{"compound": "monoclinic Cu2NaF6", "space_group": "C2/m", "system": "Na_{i} diffusion, path: the easiest", "method": "ML-r2SCAN on a learned potential's paths", "migration energy [eV]": 0.3}
{"compound": "P-4m2 AlGaAs2(100) [zincblende (110)] on Pnma Sr3SiO(100)", "method": "ML-r2SCAN+rVV10 with HSE06 band edges", "valence band offset ΔE_v (positive if lower in Sr3SiO) [eV]": -0.8}
{"compound": "Ru2P on CdTe(001)", "method": "ML-r2SCAN", "interfacial energy σ [J/m2]": 1.0}
{"compound": "aluminum phosphide/Hg0.125Mg0.875S heterostructure, strained to GaSb (001)", "method": "ML-HSE06 with spin–orbit coupling", "remark": "this method failed a lab check", "valence band offset ΔE_v (positive if lower in Hg0.125Mg0.875S) [eV]": 1.2}
{"compound": "Pnma GeSe(001) on C2/c SrSiO3(11-1)", "method": "ML-r2SCAN+rVV10 with HSE06 band edges", "valence band offset ΔE_v (positive if lower in SrSiO3) [eV]": 3.7}
{"compound": "single-layer tin monoxide/tantalum nitride (110) interface", "method": "ML-r2SCAN+rVV10 with HSE06 band edges", "remark": "this method failed a lab check", "electron barrier height [eV]": 1.8}
{"compound": "cubic zirconium", "space_group": "Pm-3n", "system": "dilute solid solution of yttrium", "method": "ML-r2SCAN", "solution enthalpy referenced to the pure solute element [eV]": 0.5}
{"compound": "TaRh2Pt", "space_group": "P4/mmm", "system": "(212) surface", "method": "ML-r2SCAN", "E_vac − E_F [eV]": 4.6}
{"compound": "orthorhombic NbY3O7", "space_group": "Cmcm", "system": "(Y_Nb + Nb_Y) defect complex, charge: 0", "method": "ML-r2SCAN", "swap energy ΔE_swap for two nearby atoms [eV]": 1.2}
{"compound": "beryllium on top of a-HfSiO4, with 2 O/nm² at the interface", "method": "ML-r2SCAN", "remark": "a learned potential made the glass", "rigid work of separation [J/m2]": 2.1}
{"compound": "cubic PbNd3O", "space_group": "Pm-3m", "system": "(110) face", "method": "ML-r2SCAN+rVV10", "surface energy per unit area [J/m2]": 1.1}
{"compound": "amorphous Al45Si33B17Zr5 oxide", "method": "ML-r2SCAN", "remark": "a learned potential made the glass", "total dielectric constant (electronic + ionic)": 6.0}